Estimates for ideal, clean interfaces

| Crystal | Functional | Remark | W_sep [J m⁻²] |
|---|---|---|---|
| α-Pa(110) on top of hexagonal ScTe(10-10) | ML-r2SCAN+rVV10 | - | 1.64 |
| Fm-3m TaC(100) on Pm-3m TbZn(110) | ML-r2SCAN+rVV10 | - | 2.33 |
| Ni(111) on CaTiO3(100) (orthorhombic perovskite structure) | ML-r2SCAN+rVV10 | this method failed a lab check: a work of adhesion's change between two substrates | 1.25 |
| orthorhombic AuSn4(001) on top of rhombohedral Th3N4(0001) | ML-r2SCAN+rVV10 | this method failed a lab check: work of separation | 1.01 |
| rhombohedral Ti8C5(0001) on top of cubic SrMg(110) | ML-r2SCAN+rVV10 | - | 2.28 |
| tetragonal CuAl2(110) on top of cubic LuPd(100) | ML-r2SCAN+rVV10 | - | 2.94 |
| fcc Al(110) on top of trigonal MgBr2(0001) | ML-r2SCAN+rVV10 | this method failed a lab check: work of separation | 0.24 |
| tetragonal Sn(110) on top of monoclinic GaTe(20-1) | ML-r2SCAN+rVV10 | this method failed a lab check: work of separation | 0.29 |